Within ML-HSE06+SOC, the junction between In0.75Ga0.25As0.6875P0.3125 and Al0.375In0.625As, pseudomorphic on InP(001) (remark: this method failed a lab check) is found to have a hole barrier from the first layer into the second of 0.07 eV.
the junction between Ga0.8125In0.1875N and In0.125Al0.4375Ga0.4375N, pseudomorphic on Al0.5Ga0.5N(0001) was studied in ML-HSE06+SOC (remark: this method failed a lab check), where its hole barrier from the first layer into the second equals 0.39 eV.
Within ML-HSE06+SOC, the junction between In0.0625Al0.125Ga0.8125N and In0.1875Al0.4375Ga0.375N, pseudomorphic on Al0.5Ga0.5N(0001) (remark: this method failed a lab check) is found to have a hole barrier from the first layer into the second of 0.07 eV.
Within ML-HSE06+SOC, the junction between In0.625Ga0.375As0.8125P0.1875 and GaSb0.5As0.5, pseudomorphic on InP(001) (remark: this method failed a lab check) is found to have a hole barrier from the first layer into the second of -0.42 eV.
the junction between AlSb0.625P0.375 and In0.3125Ga0.6875As0.875Sb0.125, pseudomorphic on CdTe(110) was studied in ML-HSE06+SOC (remark: this method failed a lab check), where its hole barrier from the first layer into the second equals -0.26 eV.
Within ML-HSE06+SOC, the junction between ZnO and In0.1875Al0.5Ga0.3125N, pseudomorphic on ZnO(10−10) (remark: this method failed a lab check) is found to have a hole barrier from the first layer into the second of 0.17 eV.
the junction between Ga0.25In0.75As and In0.75Ga0.25As0.8125Sb0.1875, pseudomorphic on InAs(001) was studied in ML-HSE06+SOC (remark: this method failed a lab check), where its hole barrier from the first layer into the second equals -0.11 eV.
Within ML-HSE06+SOC, the junction between In0.3125Al0.25Ga0.4375P and Sn0.09375Si0.90625, pseudomorphic on GaAs(001) (remark: this method failed a lab check) is found to have a hole barrier from the first layer into the second of -0.53 eV.
the junction between Ga0.1875Al0.8125Sb and AlAs, pseudomorphic on InP(001) was studied in ML-HSE06+SOC (remark: this method failed a lab check), where its hole barrier from the first layer into the second equals 0.97 eV.
GaSb/AlP on GaAs(001) was studied in ML-HSE06+SOC (remark: this method failed a lab check), where its hole barrier from the first layer into the second equals 1.99 eV.
Within ML-HSE06+SOC, the junction between Ga0.5625Al0.4375N and In0.25Al0.3125Ga0.4375N, pseudomorphic on AlN(0001) (remark: this method failed a lab check) is found to have a hole barrier from the first layer into the second of -0.49 eV.
Within ML-HSE06+SOC, the junction between Ga0.4375In0.5625As and Hg0.5Zn0.5S0.3125Se0.6875, pseudomorphic on InP(110) (remark: this method failed a lab check) is found to have a hole barrier from the first layer into the second of 0.61 eV.
Within ML-HSE06+SOC, the junction between CdTe0.8125Se0.1875 and Hg0.375Cd0.625Se0.5625Te0.4375, pseudomorphic on CdTe(001) (remark: this method failed a lab check) is found to have a hole barrier from the first layer into the second of -0.06 eV.
the junction between Ga0.875Al0.125As and In0.25Ga0.75As0.625P0.375, pseudomorphic on GaAs(001) was studied in ML-HSE06+SOC (remark: this method failed a lab check), where its hole barrier from the first layer into the second equals 0.04 eV.
the junction between Ga0.625In0.375As and Al0.8125Ga0.1875As0.625Sb0.375, pseudomorphic on Si(110) was studied in ML-HSE06+SOC (remark: this method failed a lab check), where its hole barrier from the first layer into the second equals -0.03 eV.
Within ML-HSE06+SOC, the junction between Hg0.6875Zn0.1875Cd0.125S0.0625Te0.9375 and CdTe, pseudomorphic on CdTe(001) (remark: this method failed a lab check) is found to have a hole barrier from the first layer into the second of 0.35 eV.
the junction between Al0.9375In0.0625P and Ga0.8125Al0.1875P, pseudomorphic on In0.1875Al0.8125P(001) was studied in ML-HSE06+SOC (remark: this method failed a lab check), where its hole barrier from the first layer into the second equals -0.48 eV.
the junction between InP and Zn0.625Hg0.375S, pseudomorphic on InP(001) was studied in ML-HSE06+SOC (remark: this method failed a lab check), where its hole barrier from the first layer into the second equals 0.32 eV.
the junction between MgSe and In0.875Ga0.125As0.125P0.875, pseudomorphic on InP(001) was studied in ML-HSE06+SOC (remark: this method failed a lab check), where its hole barrier from the first layer into the second equals -1.42 eV.
the junction between Ga0.6875In0.3125As and In0.75Al0.25As0.5P0.5, pseudomorphic on InP(001) was studied in ML-HSE06+SOC (remark: this method failed a lab check), where its hole barrier from the first layer into the second equals 0.39 eV.
the junction between Ga0.1875Al0.8125As and Al0.3125Ga0.6875As0.25P0.75, pseudomorphic on GaAs0.25Sb0.75(001) was studied in ML-HSE06+SOC (remark: this method failed a lab check), where its hole barrier from the first layer into the second equals -0.15 eV.
Within ML-HSE06+SOC, the junction between Zn0.875Cd0.125Se0.0625Te0.9375 and In0.9375Ga0.0625P0.3125Sb0.6875, pseudomorphic on Al0.9375Ga0.0625Sb(001) (remark: this method failed a lab check) is found to have a hole barrier from the first layer into the second of -0.61 eV.
the junction between In0.875Ga0.125As0.125P0.875 and Al0.75In0.25As, pseudomorphic on ZnSe0.75Te0.25(110) was studied in ML-HSE06+SOC (remark: this method failed a lab check), where its hole barrier from the first layer into the second equals 0.07 eV.
Within ML-HSE06+SOC, the junction between Ga0.125In0.875As and Al0.625Ga0.375As0.5625Sb0.4375, pseudomorphic on In0.75Al0.25As(001) (remark: this method failed a lab check) is found to have a hole barrier from the first layer into the second of -0.08 eV.